Estimates, from a fitted model

ML-estimated volume per atom [Å³ per atom]
BaAl2Ce2Si4: 22.9
Sm<sub>2</sub>Br<sub>4</sub>Se: 28.7
Y2Hf2O5Se2: 16.40
Ce<sub>0.25</sub>Ge<sub>3</sub>Sc<sub>0.75</sub> (#221): 18.64
Ba<sub>2</sub>CaCdAl<sub>2</sub>F<sub>14</sub>: 13.36
Fe<sub>4</sub>H<sub>16</sub>N<sub>2</sub>O<sub>11</sub>: 8.41
Cs<sub>7</sub>SiH<sub>10</sub>F<sub>21</sub>: 16.56
RbNaZrSn<sub>3</sub>H<sub>4</sub>O<sub>11</sub>: 11.84